# A fitted model's guesses for possibly hypothetical materials

Na4SiSe4 in Pnma, Se vacancy / ML-r2SCAN with HSE06 band edges (remark: further charges may be stable) / transition level above valence band (0/-1) 3.02 eV
scheelite ZrGeO4, vanadium on the germanium site / ML-r2SCAN with HSE06 band edges (remark: further charges may be stable) / transition level above valence band (0/-1) 4.03 eV
ordered Zr0.5Ti0.5O2 in No. 141, titanium antisite on the zirconium site / ML-HSE06 (remark: further charges may be stable) / transition level above valence band (0/-1) 3.86 eV
Sn3O4 in P42/mbc, N on O's site / ML-r2SCAN with HSE06 band edges (remark: further charges may be stable) / transition level above valence band (0/-1) 0.60 eV
Ba(OH)Cl in Pnma, Mg on Cl's site / ML-r2SCAN with HSE06 band edges (remark: further charges may be stable) / transition level above valence band (0/-1) 5.30 eV
BaMg7Cd4As8 in Pmma, Li on Mg's site / ML-r2SCAN with HSE06 band edges (remark: further charges may be stable) / transition level above valence band (0/-1) 0.01 eV
YTaO4 in No. 13, vacancy on the oxygen sublattice / ML-DD-RSH-CAM (remark: further charges may be stable) / transition level above valence band (0/-1) 5.85 eV
Mg2HgSe3 in Cc, La on Hg's site / ML-r2SCAN+rVV10 with HSE06 band edges (remark: further charges may be stable) / transition level above valence band (0/-1) 2.20 eV